Surrogate-model predictions

Formula	Method	Remark	Work of separation [J/m²]
I-42m V3S(100) on Fm-3m BaS(100)	ML-r2SCAN+rVV10	this method failed a lab check: work of separation	1.45
monoclinic NbSb2(001)/cubic LaAlO3(110) interface	ML-r2SCAN+rVV10	this method failed a lab check: work of separation	1.96
tetragonal HfSiS(001)/tetragonal TiAl(101) interface	ML-r2SCAN+rVV10	-	1.67
Cd(0001)/TaN-terminated ε-TaN-structured TaN(0001) stack	ML-r2SCAN+rVV10	this method has passed no lab check, and failed one on pairs that react	1.23
orthorhombic CoB(001)/orthorhombic Ti6Ge5(010) interface	ML-r2SCAN+rVV10	-	3.48
orthorhombic AuSn4(010)/tetragonal TiAl(110) interface	ML-r2SCAN+rVV10	-	2.35
I4/mcm Mo5Ge3(110) on Fm-3m NaI(100)	ML-r2SCAN+rVV10	this method failed a lab check: work of separation	0.67
orthorhombic Nb2C(100)/W(100) [Pm-3n] interface	ML-r2SCAN+rVV10	-	5.78
tetragonal Ba2Nb5O9(001)/monoclinic Bi2O3(010) interface	ML-r2SCAN+rVV10	this method failed a lab check: work of separation	0.75
cubic ScPt3(100)/orthorhombic CuTe(001) interface	ML-r2SCAN+rVV10	-	1.8
cubic Cu(110)/hexagonal C(0001) interface	ML-r2SCAN+rVV10	-	0.54
P4/mmm TiAl(001) on P63/mmc Be(0001)	ML-r2SCAN+rVV10	-	4.2